Values estimated by a neural network.

Ge–Ta–Mg–O–N glass (16.7 at.% Ge, 11 at.% Ta, 10.3 at.% Mg, 43.4 at.% O and 18.6 at.% N) by ML-DFT (r2SCAN) (remark: a learned potential made the glass) -> predicted band gap (tail states included) 2.8 eV
germanium-arsenic glass (73 at.% Ge and 27 at.% As) by ML-r2SCAN+D3 (remark: a learned potential made the glass) -> predicted band gap excluding tail states 1.3 eV